Estimates, from a fitted model

# ML-estimated bulk modulus [gigapascals]; ML-estimated rigidity modulus [gigapascals]; ML-estimated average volume per atom [Å³]
K2TaNiF9 43.1 23.3 14.50
MgNi2AgF7 89 36.0 11.76
Tm0.992La0.008As0.994Nb0.006O4 146 62 12.77
AgEuSn 48.8 29.4 25.7
Ba7SeS6 45.8 25.8 32.9
tetragonal BaFe4Pb8 (No. 139) 50.1 22.2 23.7
La4AgSe2F9 84 36.9 16.88
Ca0.83Fe0.17O 122 68 13.39
YSiNi2B2 170 86 12.09
iridium pernitride 351 217 9.09
Dy2Ge5Pt3 139 52 18.12
Ti0.8836Nb0.154Sn0.906C0.0564 120 68 18.96
LaMgNiP2 80 47.0 18.94
TaGe0.747Sn0.083 192 95 16.74
LiBr0.1Cl0.9 33.2 20.1 17.66
OC2 12.9 7.8 13.21
Ni2As 165 38.3 12.21
YCu6.38Ga5.62 111 59 14.53
NaRhS2 74 38.4 17.69
Ce2Yb2Cr6Hg3Se18 70 26.5 23.0
Cd3Cr2Ge3P10 73 35.8 19.95
Ba4DyB3O10 76 34.1 15.19
Cd0.7Mg0.3 46.7 19.4 21.3
Nb0.765Si0.4B1.6 239 180 9.93
Tl1.7Cd0.3Mn2O7 196 65 11.28
CeLa3 25.0 14.3 36.6
Cd2TiO4 144 45.6 12.41
cubic EuI (No. 216) 20.4 10.8 40.4
CoPPd5 173 56 14.18
ZnSb4P2C4 34.3 18.8 22.1
Ta0.6Nb0.4N0.98 346 238 10.68
Ba2CoSe3 39.2 20.2 29.5